| Crystal | Space group | Method | Estimated energy gap [eV] |
|---|---|---|---|
| SrCaGa4 | Immm | ML-r2SCAN | 0.00 |
| MgIn2 | P2/m | ML-r2SCAN | 0.00 |
| BaTa2O6 | P-31m | ML-r2SCAN | 4.89 |
| TaW5 | Cmmm | ML-r2SCAN | 0.00 |